Estimates, from a fitted model

Columns: ML-estimated formation enthalpy [eV per atom]; ML-estimated shear modulus [gigapascals]; ML-estimated Debye temperature [K]; ML-estimated bulk modulus B [GPa]; ML-estimated linear thermal expansion coefficient [10⁻⁶/K]
V₂CeH₂O₆ -2.51 52 454 108 13.1
BaN₃ -0.35 16 237 39.6 22.7
EuI₃ -1.50 8 116 17.0 25.1
Ni₄I₁₃ -0.25 10 131 17.0 31.1
HNSr -0.76 27 332 51 13.6
LiNdF4 -4.04 34 373 78 13.9
Na3AlN2 -0.61 37 506 65 20.2
Eu₀.₉₂Ba₀.₀₈O -3.13 53 335 103 15.3
As2Cr (space group P4/nmm) -0.21 80 434 122 11.8
SnAg₂FeSe₄ -0.31 15 179 48.0 6.2
CePrS₃ -2.38 35 285 80 13.5
Mo₆CeS₈ -1.01 46 330 93 11.2
Ti₂Hf -0.03 44 286 103 7.3
NaBSF₁₀ -2.45 5.6 207 10.9 33.6
Cs2W3O10 -2.29 33 256 60 14.5
NaCS₂ -0.49 9 244 19.1 30.2
Ti2PrV 0.00 25 230 73 9.2
Fe₂AsHO₅ -1.50 35 395 78 9.1
CuGa₃ -0.09 39 319 78 18.3
MnAu13 (space group C2/m) -0.03 31 162 155 16.1
YNa 0.06 9 204 21.3 25.6
EuH₃ -0.55 29 334 39.5 19.7
ErIn5NiSeS2 -0.74 26 207 60 14.9
LiS₂ -0.75 21 381 34.6 24.0